Machine-learning estimates, not calculations

{"formula": "antiferrodistortive strontium titanate", "case": "As dopant on a Sr site adjacent to a Sn dopant on a Ti site", "xc": "ML-estimated DFT-HSE06", "remark": "shallow levels aren't counted", "(−3/−1) level relative to the valence band maximum [eV]": 3.38}
{"formula": "wurtzite zinc oxide", "case": "C dopant on a Zn site adjacent to a Be interstitial defect", "xc": "estimated DFT-HSE06", "remark": "shallow levels aren't counted", "(+2/+4) level relative to the valence band maximum [eV]": 1.11}
{"formula": "h-boron nitride", "sg": "P6_3/mmc", "case": "Be dopant on a B site adjacent to a Cr interstitial defect", "xc": "ML-predicted DFT-HSE06", "remark": "shallow levels aren't counted", "(0/+1) level relative to the valence band maximum [eV]": 3.04}
{"formula": "monoclinic ordered Hf0.5Zr0.5O2", "sg": "Pc", "case": "Al dopant on a Hf site adjacent to a Be dopant on a Hf site, an ordered alloy", "xc": "estimated DFT-HSE06", "remark": "shallow levels aren't counted", "(−3/−1) level relative to the valence band maximum [eV]": 1.81}
{"formula": "bixbyite indium oxide", "sg": "Ia-3", "case": "Mo dopant on an In site adjacent to a Si dopant on an O site", "xc": "estimated DFT-HSE06", "remark": "shallow levels aren't counted", "(+6/+7) level relative to the valence band maximum [eV]": 0.71}
{"formula": "orthorhombic Si2N2O (disilicon dinitride oxide)", "sg": "Cmc2_1", "case": "S dopant on a N site adjacent to a H interstitial defect", "xc": "ML-predicted DFT-HSE06", "remark": "shallow levels aren't counted", "(0/+2) level relative to the valence band maximum [eV]": 2.61}
{"formula": "argutite (germanium dioxide)", "case": "As dopant on a Ge site adjacent to a Be interstitial defect", "xc": "surrogate DFT-HSE06", "remark": "shallow levels aren't counted", "(+1/+3) level relative to the valence band maximum [eV]": 2.3}
{"formula": "cubic scandium oxide", "sg": "Ia-3", "case": "Ba dopant on a Sc site adjacent to a Sn dopant on a Sc site", "xc": "ML-predicted DFT-HSE06", "remark": "shallow levels aren't counted", "(+1/+2) level relative to the valence band maximum [eV]": 0.62}
{"formula": "zinc-blende GaSb", "sg": "F-43m", "case": "C on Sb's site next to Ga on Sb's site", "xc": "ML-estimated DFT-HSE06", "remark": "shallow levels aren't counted", "(−2/−1) level relative to the valence band maximum [eV]": 0.29}
{"formula": "cubic zinc selenide", "case": "Y dopant on a Zn site adjacent to a Zr dopant on a Zn site", "xc": "ML-estimated DFT-HSE06", "remark": "shallow levels aren't counted", "(+2/+3) level relative to the valence band maximum [eV]": 1.48}
{"formula": "monoclinic hafnium oxide", "sg": "P2_1/c", "case": "F interstitial defect adjacent to a Li interstitial defect", "xc": "ML-predicted DFT-HSE06", "remark": "shallow levels aren't counted", "(−2/0) level relative to the valence band maximum [eV]": 5.68}
{"formula": "θ-Al2O3", "sg": "C2/m", "case": "F on O's site next to Ge on Al's site", "xc": "estimated DFT-HSE06", "remark": "shallow levels aren't counted", "(−2/0) level relative to the valence band maximum [eV]": 6.34}
{"formula": "β-gallium oxide", "sg": "C2/m", "case": "missing Ga atom adjacent to a K interstitial defect", "xc": "ML-DFT-HSE06", "remark": "shallow levels aren't counted", "(−1/0) level relative to the valence band maximum [eV]": 1.55}
{"formula": "α-quartz silica", "case": "N dopant on an O site adjacent to a Re dopant on a Si site", "xc": "estimated DFT-HSE06", "remark": "shallow levels aren't counted", "(0/+1) level relative to the valence band maximum [eV]": 3.35}
{"formula": "wurtzite gallium nitride", "case": "Cu interstitial defect adjacent to a F interstitial defect", "xc": "ML-DFT-HSE06", "remark": "shallow levels aren't counted", "(0/+1) level relative to the valence band maximum [eV]": 0.94}
{"formula": "rhombohedral perovskite lanthanum aluminate", "case": "Sn dopant on an Al site adjacent to a W dopant on a La site", "xc": "estimated DFT-HSE06", "remark": "shallow levels aren't counted", "(+2/+3) level relative to the valence band maximum [eV]": 2.83}
{"formula": "monoclinic InGaZnO4 (IGZO)", "sg": "P2/m", "case": "F dopant on an O site adjacent to a Fe interstitial defect, an ordered alloy", "xc": "ML-estimated DFT-HSE06", "remark": "shallow levels aren't counted", "(+1/+2) level relative to the valence band maximum [eV]": 2.33}
{"formula": "hafnon (hafnium silicate)", "case": "C dopant on an O site adjacent to a P dopant on a Si site", "xc": "ML-DFT-HSE06", "remark": "shallow levels aren't counted", "(0/+1) level relative to the valence band maximum [eV]": 2.91}
{"formula": "hexagonal lanthanum oxide", "sg": "P-3m1", "case": "In dopant on a La site adjacent to a missing O atom", "xc": "ML-DFT-HSE06", "remark": "shallow levels aren't counted", "(−2/0) level relative to the valence band maximum [eV]": 4.71}
{"formula": "4H-silicon carbide", "case": "Al dopant on a Si site adjacent to a Sb dopant on a C site", "xc": "estimated DFT-HSE06", "remark": "shallow levels aren't counted", "(0/+1) level relative to the valence band maximum [eV]": 0.67}
{"formula": "ceria (CeO2)", "case": "Zn dopant on a Ce site adjacent to a N interstitial defect", "xc": "estimated DFT-HSE06", "remark": "shallow levels aren't counted", "(−3/−2) level relative to the valence band maximum [eV]": 2.69}
{"formula": "C-type yttrium oxide", "case": "Si dopant on an Y site adjacent to a Cu interstitial defect", "xc": "ML-estimated DFT-HSE06", "remark": "shallow levels aren't counted", "(−2/−1) level relative to the valence band maximum [eV]": 4.98}
{"formula": "zircon (ZrSiO4)", "case": "In dopant on a Zr site adjacent to an In dopant on a Zr site", "xc": "estimated DFT-HSE06", "remark": "shallow levels aren't counted", "(−2/0) level relative to the valence band maximum [eV]": 0.9}
{"formula": "wurtzite aluminum nitride", "case": "Al antisite on the N site adjacent to a Mg dopant on an Al site", "xc": "ML-DFT-HSE06", "remark": "shallow levels aren't counted", "(0/+1) level relative to the valence band maximum [eV]": 3.49}